Estimated by a model fitted to DFT

The +2 state of the C interstitial in SnO2 (P42/mnm) (rutile) was studied in surrogate r2SCAN, where its activation energy for migration equals 1.17 eV.
The +1 state of Se_int in Si2N2O (orthorhombic) was studied in estimated r2SCAN, where its migration energy equals 0.74 eV.
Cd_N + V_N complex in ZrN (rock-salt) was studied in ML-r2SCAN, where its rate-limiting migration barrier equals 3.71 eV.
Substitutional Br on the O sublattice diffusing with a O vacancy [+1] in Al2O3 (corundum) was studied in estimated HSE06, where its migration enthalpy equals 4.85 eV.